Crystal, Symmetry, Case, Theory, Result
triclinic C₂₄H₂₈N₄O₄, No. 2, temp. 300 K, ML-r2SCAN, lattice thermal conductivity κ_pure of isotopically pure material 2.1 W/mK
CdAl2SnAs4, I-4, temperature: 300, ML-r2SCAN+rVV10, "lattice contribution to the thermal conductivity at 300 K (directional average, single isotope per element, r2SCAN + BTE) 13 W/mK"
trigonal HfAl₄C₄, No. 164, temp. 300 K, ML-r2SCAN, lattice thermal conductivity κ_pure of isotopically pure material 18 W/mK
orthorhombic SrMgB₂O₅, No. 61, temp. 300 K, ML-r2SCAN, lattice thermal conductivity κ_pure of isotopically pure material 2.7 W/mK
triclinic Rb₂Tl₃B₅Te₆S₄, No. 2, -, ML-r2SCAN+rVV10, "lattice contribution to the thermal conductivity at 300 K (directional average, single isotope per element, r2SCAN + BTE) 0.27 W/mK"
monoclinic Ba₂TiPt₂S₈, No. 11, temperature: 300, ML-r2SCAN, "lattice contribution to the thermal conductivity at 300 K (directional average, single isotope per element, r2SCAN + BTE) 2.1 W/mK"
orthorhombic MgSO₃ (magnesium sulfite), No. 62, -, ML-r2SCAN, "lattice contribution to the thermal conductivity at 300 K (directional average, single isotope per element, r2SCAN + BTE) 7 W/mK"
cubic CsWF₇ (cesium heptafluorotungstate(VI)), No. 205, temp. 300 K, ML-r2SCAN, lattice thermal conductivity κ_pure of isotopically pure material 0.5 W/mK
tetragonal Ag₄Sn₃GeP₄Se₁₆, No. 82, temp. 300 K, ML-r2SCAN+rVV10, lattice thermal conductivity κ_pure of isotopically pure material 0.4 W/mK
Zn2SiO4, C222, -, ML-r2SCAN, "lattice contribution to the thermal conductivity at 300 K (directional average, single isotope per element, r2SCAN + BTE) 12 W/mK"
Sr2MgGe2OS6, I4mm, at 300 K, ML-r2SCAN, lattice thermal conductivity κ_pure of isotopically pure material 1.1 W/mK
orthorhombic Zn₂PbO₄, No. 55, -, ML-r2SCAN, "lattice contribution to the thermal conductivity at 300 K (directional average, single isotope per element, r2SCAN + BTE) 4 W/mK"
rhombohedral CsAcSe₂, No. 166, -, ML-r2SCAN, "lattice contribution to the thermal conductivity at 300 K (directional average, single isotope per element, r2SCAN + BTE) 2.2 W/mK"
monoclinic CaTi₂O₅, No. 5, -, ML-r2SCAN, "lattice contribution to the thermal conductivity at 300 K (directional average, single isotope per element, r2SCAN + BTE) 2.7 W/mK"
Ca2ScVO4, P-3m1, at 300 K, ML-r2SCAN, lattice thermal conductivity κ_pure of isotopically pure material 18 W/mK
cubic Li₂CuAs, No. 216, temperature: 300, ML-r2SCAN+rVV10, "lattice contribution to the thermal conductivity at 300 K (directional average, single isotope per element, r2SCAN + BTE) 3 W/mK"
cubic RuSeS, No. 198, -, ML-r2SCAN+rVV10, "lattice contribution to the thermal conductivity at 300 K (directional average, single isotope per element, r2SCAN + BTE) 25 W/mK"
trigonal Ta₃TeIBr₆, No. 156, -, ML-r2SCAN+rVV10, "lattice contribution to the thermal conductivity at 300 K (directional average, single isotope per element, r2SCAN + BTE) 3 W/mK"
monoclinic CsV₃O₆, No. 8, temp. 300 K, ML-r2SCAN, lattice thermal conductivity κ_pure of isotopically pure material 4 W/mK
monoclinic NaBO₂ (sodium metaborate), No. 14, -, ML-r2SCAN, "lattice contribution to the thermal conductivity at 300 K (directional average, single isotope per element, r2SCAN + BTE) 2.1 W/mK"
orthorhombic BiCrS₂, No. 62, temperature: 300, ML-r2SCAN+rVV10, "lattice contribution to the thermal conductivity at 300 K (directional average, single isotope per element, r2SCAN + BTE) 5 W/mK"
trigonal BaSb₂O₆ (barium antimonate), No. 162, temp. 300 K, ML-r2SCAN, lattice thermal conductivity κ_pure of isotopically pure material 8 W/mK
orthorhombic ZnB₄O₇ (zinc tetraborate), No. 31, -, ML-r2SCAN+rVV10, "lattice contribution to the thermal conductivity at 300 K (directional average, single isotope per element, r2SCAN + BTE) 19 W/mK"
triclinic RbPuMg₃Mo₇O₂₈, No. 1, temp. 300 K, ML-r2SCAN+U, lattice thermal conductivity κ_pure of isotopically pure material 0.9 W/mK
monoclinic SmBiO₄, No. 13, -, ML-r2SCAN, "lattice contribution to the thermal conductivity at 300 K (directional average, single isotope per element, r2SCAN + BTE) 5 W/mK"
triclinic YAlZnCr₃P₄O₂₂, No. 1, temp. 300 K, ML-r2SCAN+U, lattice thermal conductivity κ_pure of isotopically pure material 2.2 W/mK
Dy3YIn8O16, Imma, at 300 K, ML-r2SCAN+rVV10, lattice thermal conductivity κ_pure of isotopically pure material 2.7 W/mK
C9H23N3Si, P-1, at 300 K, ML-r2SCAN+rVV10, lattice thermal conductivity κ_pure of isotopically pure material 1.6 W/mK
orthorhombic In₃Fe₂O₇, No. 36, temp. 300 K, ML-r2SCAN+U, lattice thermal conductivity κ_pure of isotopically pure material 4 W/mK
rhombohedral CaMn₂Al₂Te₆, No. 148, temp. 300 K, ML-r2SCAN, lattice thermal conductivity κ_pure of isotopically pure material 1.1 W/mK
triclinic Ag₂S₇, No. 2, temp. 300 K, ML-r2SCAN+rVV10, lattice thermal conductivity κ_pure of isotopically pure material 0.7 W/mK
Co2Si9H20C9O18, P4/mmm, at 300 K, ML-r2SCAN, lattice thermal conductivity κ_pure of isotopically pure material 2.4 W/mK